Estimated by a model fitted to DFT

Ca (001) on Li3PO4 (010) (lithiophosphate type) | ML-r2SCAN+rVV10 (remark: this method failed a lab check: a work of adhesion's change between two substrates) | ideal work of separation 0.6 J/m2